KRbPdI<sub>4</sub> (No. 47)
functional: ML-HSE06
estimated direct gap E<sub>g</sub>^dir: 1.93 eV

SrSc<sub>2</sub>F<sub>8</sub> (No. 82)
functional: ML-HSE06
estimated direct gap E<sub>g</sub>^dir: 8.71 eV

Ag$_{8}$F$_{24}$RuSn$_{3}$ (#182)
functional: ML-r2SCAN+U
estimated direct gap E<sub>g</sub>^dir: 0.74 eV

Li<sub>2</sub>Sn<sub>2</sub>TeSe<sub>2</sub> (No. 166)
functional: ML-r2SCAN+rVV10
estimated direct gap E<sub>g</sub>^dir: 1.05 eV